At the ML-r²SCAN+rVV10 level, Fe(110)/delafossite-structured PtCoO$_{2}$(01$\bar{1}$2) (remark: this method failed a lab check) shows a wetting angle θ of 81 °.